Machine-learning estimates, not calculations

formula; functional; ideal work of separation (W_sep) [J m⁻²]
copper (111) on a vanadium dihydride (110) substrate; estimated r2SCAN+rVV10; 2.55